Values estimated by a neural network for real and hypothetical materials (not calculations).

- Rb4Li3AlAs2Te2 (Pccm, no. 49): ML-HSE estimated E_gap 2.3 eV
- RaSr2Cr2O9 (P21/c, no. 14): ML-DD-r²SCANH with spin-orbit coupling estimated E_gap 5.8 eV
- Ba3Pa2Tc2O12 (Pn-3m): ML-HSE estimated E_gap 2.9 eV
- Lu2Nb6O11 (P-3m1): ML-HSEsol estimated E_gap 1.4 eV
- K2BaHf3Zr2O12 (I4/m): ML-DD-r²SCANH with spin-orbit coupling estimated E_gap 6.1 eV
- YN (Ima2, no. 46): ML-HSE estimated E_gap 1.7 eV
- Ac3ThBi4 (Pm-3m, no. 221): ML-HSE estimated E_gap 0.0 eV
- Sr2CdF6 (I4/mmm, no. 139): ML-evGW0 estimated E_gap 9.4 eV
- Cs4In3AlSi2P8 (P21212): ML-HSE estimated E_gap 2.0 eV
- FrCsBa2AsP (P21/m, no. 11): ML-DD-r²SCANH with spin-orbit coupling estimated E_gap 1.5 eV
- LaY2In3O9 (P63cm): ML-HSE estimated E_gap 3.6 eV
- ZnAgPdPt2F12 (P-1, no. 2): ML-HSE estimated E_gap 1.7 eV
- PdInBi3 (C2/m, no. 12): ML-HSE estimated E_gap 0.0 eV
- GdYO3 (R-3, no. 148): ML-HSE estimated E_gap 5.9 eV
- BaMgTe2 (Pm, no. 6): ML-HSE estimated E_gap 2.1 eV
- Cs6HCl3F2 (C2/m, no. 12): ML-HSE estimated E_gap 4.5 eV